Estimates for ideal, clean interfaces

{"compound": "tetragonal KN3(112) covered by monoclinic Nb2Se(001)", "method": "ML-estimated r2SCAN+rVV10", "remark": "this method failed a lab check: work of separation", "ideal work of separation [J/m2]": 0.6}
{"compound": "I-42d AgAlSe2(101) on R-3m CuCrO2(1-102)", "method": "ML-estimated r2SCAN+rVV10", "ideal work of separation [J/m2]": 1.3}
{"compound": "Fe(110)/TiSi2(001) (C49 structure)", "method": "ML-estimated r2SCAN+rVV10", "remark": "this method has passed no lab check, and failed one on pairs that react", "ideal work of separation [J/m2]": 3.96}
{"compound": "cubic HoTl(100) covered by tetragonal Zr5Te4(110)", "method": "ML-estimated r2SCAN+rVV10", "ideal work of separation [J/m2]": 1.77}
{"compound": "tetragonal SrMoO4(001) covered by cubic NaCl(110)", "method": "ML-estimated r2SCAN+rVV10", "ideal work of separation [J/m2]": 0.46}
{"compound": "tetragonal Sr2ZnN2(001) covered by fcc Pb(100)", "method": "ML-estimated r2SCAN+rVV10", "remark": "this method failed a lab check: work of separation", "ideal work of separation [J/m2]": 0.68}
{"compound": "rhombohedral BaTiF6(11-20) covered by pyrochlore Bi2Ir2O7(111)", "method": "ML-estimated r2SCAN+rVV10", "remark": "this method failed a lab check: work of separation", "ideal work of separation [J/m2]": 0.91}
{"compound": "Fm-3m AcH2(111) on C2/m Ni3Sn4(001)", "method": "ML-estimated r2SCAN+rVV10", "ideal work of separation [J/m2]": 1.65}
{"compound": "hexagonal WB2(10-12) covered by orthorhombic CoB(001)", "method": "ML-estimated r2SCAN+rVV10", "ideal work of separation [J/m2]": 4.12}
{"compound": "I-4 Zr3Te(101) on P6/mmm LaGa2(10-11)", "method": "ML-estimated r2SCAN+rVV10", "ideal work of separation [J/m2]": 2.16}
{"compound": "tetragonal HfO2(001) covered by cubic GaSb(110)", "method": "ML-estimated r2SCAN+rVV10", "ideal work of separation [J/m2]": 0.28}
{"compound": "hexagonal MnAs(10-11) covered by rhombohedral PdCoO2(0001)", "method": "ML-estimated r2SCAN+rVV10", "ideal work of separation [J/m2]": 3.62}
{"compound": "cubic LaPb3(111) covered by tetragonal Fe2B(001)", "method": "ML-estimated r2SCAN+rVV10", "ideal work of separation [J/m2]": 2.4}
{"compound": "P-3m1 TiS2(0001) on F-43m CdS(100)", "method": "ML-estimated r2SCAN+rVV10", "ideal work of separation [J/m2]": 0.33}
{"compound": "rhombohedral ZnPtF6(01-12) covered by tetragonal W5Si3(101)", "method": "ML-estimated r2SCAN+rVV10", "remark": "this method failed a lab check: work of separation", "ideal work of separation [J/m2]": 3.74}
{"compound": "orthorhombic PdSi(111) covered by cubic Fe(110)", "method": "ML-estimated r2SCAN+rVV10", "ideal work of separation [J/m2]": 4.15}
{"compound": "tetragonal CuInSe2(110) covered by α-GaGeTe(0001)", "method": "ML-estimated r2SCAN+rVV10", "ideal work of separation [J/m2]": 0.21}
{"compound": "F-43m GaP(111)A on Fm-3m Li2S(111)", "method": "ML-estimated r2SCAN+rVV10", "ideal work of separation [J/m2]": 0.89}
{"compound": "Zr(0001)/NiGe(111) (MnP type)", "method": "ML-estimated r2SCAN+rVV10", "remark": "this method has passed no lab check, and failed one on pairs that react", "ideal work of separation [J/m2]": 3.71}
{"compound": "Ibam SiS2(010) on I-42d CuInS2(110)", "method": "ML-estimated r2SCAN+rVV10", "ideal work of separation [J/m2]": 0.2}
{"compound": "tetragonal CuInS2(110) covered by cubic Laves phase PrPt2(110)", "method": "ML-estimated r2SCAN+rVV10", "remark": "this method failed a lab check: work of separation", "ideal work of separation [J/m2]": 1.91}
{"compound": "Be(0001)/LaScO3(010) (orthorhombic perovskite type)", "method": "ML-estimated r2SCAN+rVV10", "remark": "this method failed a lab check: a work of adhesion's change between two substrates", "ideal work of separation [J/m2]": 0.94}
{"compound": "F-43m BeTe(100) on P21/m ZrSe3(001)", "method": "ML-estimated r2SCAN+rVV10", "ideal work of separation [J/m2]": 0.41}
{"compound": "rhombohedral Sb2Te2Se(0001) covered by Heusler Co2MnSn(100)", "method": "ML-estimated r2SCAN+rVV10", "remark": "this method failed a lab check: work of separation", "ideal work of separation [J/m2]": 1.78}
{"compound": "cubic LaPd3(100) covered by orthorhombic Pt2Ge3(100)", "method": "ML-estimated r2SCAN+rVV10", "ideal work of separation [J/m2]": 3.4}
{"compound": "fcc Al(111) covered by trigonal SiTe2(0001)", "method": "ML-estimated r2SCAN+rVV10", "ideal work of separation [J/m2]": 0.79}
{"compound": "ilmenite-type CaSnO3(10-14) covered by cubic LuS(100)", "method": "ML-estimated r2SCAN+rVV10", "remark": "this method failed a lab check: work of separation", "ideal work of separation [J/m2]": 2.34}
{"compound": "Pa-3 PdSb2(110) on Fm-3m PaN(111)", "method": "ML-estimated r2SCAN+rVV10", "ideal work of separation [J/m2]": 2.96}
{"compound": "chalcopyrite CuBS2(110) covered by hexagonal ZrB2(0001)", "method": "ML-estimated r2SCAN+rVV10", "remark": "this method failed a lab check: work of separation", "ideal work of separation [J/m2]": 2.73}
{"compound": "Fm-3m Pb(100) on Cmcm YGe3(001)", "method": "ML-estimated r2SCAN+rVV10", "ideal work of separation [J/m2]": 1.14}
{"compound": "F-43m ZrCoBi(100) on P4/nmm NdOCl(001)", "method": "ML-estimated r2SCAN+rVV10", "ideal work of separation [J/m2]": 0.6}
{"compound": "cubic PbSe(111) covered by orthorhombic YGe(010)", "method": "ML-estimated r2SCAN+rVV10", "remark": "this method failed a lab check: work of separation", "ideal work of separation [J/m2]": 1.41}